Surrogate-model predictions (not calculations)

Formula & Space group & Method & Imaginary dielectric function ε2 (interband only) at 0.75 eV \\
\hline
Mg3IrNi2 & Cmmm & ML-r2SCAN & 50.3 \\
Co2Pd6PtRh2 & R3m & ML-r2SCAN & 81 \\
Nb2Au & I4/mmm & ML-r2SCAN & 45.5 \\
LaCo4Ga8 & I4/mmm & ML-r2SCAN & 45.6 \\
Co15Al4Ge & P4/mmm & ML-r2SCAN & 47.3 \\
CaYTe2 & P63/mmc & ML-r²SCAN+rVV10 & 6.1 \\
Ca6RuZn5 & Immm & ML-r2SCAN & 42.8 \\
ScCuAs2 & Pnma & ML-r2SCAN & 21.2 \\
DySbAsO & P4/nmm & ML-r2SCAN & 12.1 \\
BaCa2Ni3P3 & I41md & ML-r2SCAN & 21.8 \\
Y2MgSi9 & P4/mmm & ML-r2SCAN & 83 \\
SrPtGa2 & R-3m & ML-r2SCAN & 25.6 \\
SrY2Si2 & P4/mbm & ML-r2SCAN & 19.9 \\
RuRhSi2 & Cm & ML-r2SCAN & 18.5 \\
Ti2AuGa & P4/mmm & ML-r2SCAN & 35.6 \\
BeZn6 & Fm-3m & ML-r2SCAN & 85 \\